Estimated by a model fitted to DFT

| Formula | Symmetry | Case | Method | Remark | Result |
|---|---|---|---|---|---|
| cubic Y2O3 | Ia-3 | C on Y's site next to Ge on Y's site | surrogate HSE06 | - | binding energy (positive if they attract) (C_Y(-1) + Ge_Y(-1) → C_Y–Ge_Y(-2)) 1.46 eV |
| bulk hexagonal BN | - | first-neighbour pair formed by one F atom in place of a host N atom and one Si atom in place of a host B atom | surrogate HSE06 | - | fixed-charge binding energy for F_N(0) + Si_B(-1) → F_N–Si_B(-1) 2.61 eV |
| monoclinic HfO2 | - | As substituting O and migrating via a O vacancy with charge -1 | surrogate r2SCAN | - | migration barrier 3.25 eV |
| rhombohedral LaAlO3 | R-3c | Fe_La-Na_i complex | estimated HSE06 | - | binding energy (positive if they attract) (Fe_La(+1) + Na_i(+1) → Fe_La–Na_i(+2)) 0.39 eV |
| α-quartz SiO2 | P3221 | nearest-neighbor pair of a Sr_Si substitution and a Nb atom occupying a Si site | surrogate HSE06 | shallow levels aren't counted | +2/+1 level relative to the VBM 0.35 eV |
| Nb | Im-3m | As migration by the vacancy mechanism, bcc, on Nb's site, paired with a vacancy of Nb | ML-r2SCAN | - | rate-limiting migration barrier 1.06 eV |
| Hf0.5Zr0.5O2 in hafnia's polar orthorhombic form, with Hf and Zr in alternate (001) planes | - | Zn_Zr substitutional defect as a nearest neighbour of N on the O sublattice | estimated HSE06 | - | binding energy associated with N_O(+4) + Zn_Zr(-1) → N_O–Zn_Zr(+3) 3.53 eV |
| Si3N4 | - | +2 state of interstitial Zn, β-phase | ML-estimated r2SCAN | - | activation energy for migration 0.05 eV |
| TaN | P-6m2 | Mn migration by the vacancy mechanism, WC-type, on N's site, paired with a vacancy of N | ML-estimated r2SCAN | - | activation energy for migration 4.42 eV |
| silicon | - | substitutional Sb on the Si site next to the Ag_Si substitutional defect | ML-estimated HSE06 | - | charge-neutral pair binding energy 1.12 eV |
| theta-Al2O3 | - | nearest-neighbor pair of S at an O site and Hf in place of one Al atom | ML-predicted HSE06 | - | binding energy (positive if they attract) (Fermi level at the valence band's top) -1.2 eV |
| cubic Sc2O3 | - | extra Be atom between lattice sites paired with F at an interstitial site at nearest-neighbour distance | estimated HSE06 | shallow levels aren't counted | +1/-1 thermodynamic level (from VBM) 5.01 eV |
| CaF2 | Fm-3m | Mo substituting for Ca directly beside an interstitial Cr atom | ML-estimated HSE06 | shallow levels aren't counted | ε(+4/+3) − E_V 3.36 eV |
| GeO2 | - | interstitial Co atom, q = +2, rutile | ML-estimated HSE06 | - | hopping barrier for long-range diffusion 0.5 eV |
| 2H-WSe2 | P63/mmc | In occupying one W site with C substituting for Se as its nearest neighbour | ML-HSE06 | - | binding energy (positive if they attract) (C_Se(0) + In_W(0) → C_Se–In_W(0)) 0.52 eV |
| rocksalt magnesium monoxide | - | vanadium interstitial next to a Be substitutional on Mg | ML-estimated HSE06 | - | binding energy ((Be_Mg–vanadiumᵢ)³⁺ formed from Be_Mg⁰ + vanadiumᵢ³⁺, isolated defects minus complex) 1.27 eV |